Machine-learned estimates follow: all values approximate what the named method would give, and none is a calculation or measurement. Some random noise has been added.

Property: relaxed separation energy per unit area; system: a layer of Au(001) on a substrate of TaN-ended Ta2N(10-11) (ε-Fe2N structure) with 9.9 Al atoms per square nanometre sandwiched between them (remark: this method has passed no lab check, and failed one on pairs that react); ML-estimated r2SCAN+rVV10 value: about 2.5 J/m2.
Next is the CuZn(110)/Zr-ended Zr2SnC(0001) (211 MAX structure) interface after the addition of 0.19 ML of B (remark: not checked against measurements), where ML-estimated r2SCAN puts the work of separation after relaxation at 3.83 J/m2.
We report the ML-estimated r2SCAN work of separation for Ta(110)/β-gallia-type Al2O3(100) with 7.7 atoms/nm² of Cl between film and substrate (remark: not checked against measurements) as 0.17 J/m2.
In the ML-estimated r2SCAN+rVV10 description of the Ir(001)/TiO2-ended BaTiO3(001) (cubic perovskite structure) interface after the addition of Zr at an areal density of 3.2 nm^-2 (remark: this method failed a lab check: a work of adhesion's change between two substrates), the interfacial work of separation (both surfaces relaxed, impurity retained by the one that binds it more strongly) is 3.4 J/m².
For the Cu3Au(111)-on-CaF2(111) (fluorite structure) interface carrying S at an areal density of 11.2 nm^-2 (remark: this method failed a lab check: a work of adhesion's change between two substrates), the ML-estimated r2SCAN+rVV10 interfacial work of separation (both surfaces relaxed, impurity retained by the one that binds it more strongly) is 0.4 J/m².
Within ML-estimated r2SCAN+rVV10, the relaxed adhesion energy (work per area to split the interface, minimized over which surface keeps the impurity) for an overlayer of TiN(001) on N-ended TaN(10-12) (tungsten carbide structure) with O impurities at 2.3e14 cm⁻² at the buried interface (remark: this method has passed no lab check, and failed one on pairs that react) comes to about 1.6 J/m².
Q: What is the ML-estimated r2SCAN relaxed separation energy per unit area for the In(101)/α-cristobalite-type SiO2(101) stack with 2.4 atoms/nm² of N between the layers (remark: not checked against measurements)? A: 0.25 J/m².
If ML-estimated r2SCAN+rVV10 is used for an overlayer of Rh(001) on MoN(10-11) (δ-MoN structure) with 12.8 atoms/nm² of O at the buried interface (remark: this method has passed no lab check, and failed one on pairs that react), the resulting work of separation (relaxed, with the impurity staying on whichever surface gives the lower energy) is 3.2 J/m2.
With the ML-estimated r2SCAN+rVV10 functional, the relaxed interfacial work of separation for Sc(0001) on MgAl2O4(001) (spinel structure) with 1.70 ML of B where the two meet (remark: this method failed a lab check: a work of adhesion's change between two substrates) works out to about 0.92 J/m².
System: a film of Au(111) on YVO4(100) (zircon structure) with 11.2 atoms/nm² of O at the interface (remark: this method failed a lab check: a work of adhesion's change between two substrates); functional: ML-estimated r2SCAN+rVV10; impurity-modified work of separation: about 0.7 J/m2.
The ML-estimated r2SCAN functional places the relaxed adhesion energy (work per area to split the interface, minimized over which surface keeps the impurity) for Cu(001) in contact with sinoite-type Si2N2O(010) across an interface containing 5.8e14 S atoms per square centimetre (remark: not checked against measurements) at about 0.62 J/m2.
The ML-estimated r2SCAN+rVV10 relaxed separation work (lower of the values for leaving the impurity on the film or on the substrate) for the interface between Cu(111) and In2O3(0001) (corundum structure) containing 12.7 atoms/nm² of F (remark: this method failed a lab check: a work of adhesion's change between two substrates) is about 0.81 J/m2.
What does ML-estimated r2SCAN+rVV10 give for the work of separation of the Ru(0001)/LaAlO3(10-14) (rhombohedral perovskite structure) interface after the addition of F at a coverage of 0.55 ML (remark: this method failed a lab check: a work of adhesion's change between two substrates)? 2.4 J/m².
ML-estimated r2SCAN | rutile-type SnO2(110) coated with Ag(001), with an amount of H equivalent to 0.36 ML at the boundary (remark: not checked against measurements) | work of separation | about 0.33 J/m2
For Ta(110)/Al2O3(11-20) (corundum structure) with 2.8 atoms of S per square nanometre between film and substrate (remark: not checked against measurements), ML-estimated r2SCAN gives the interfacial work of separation as about 0.69 J/m2.
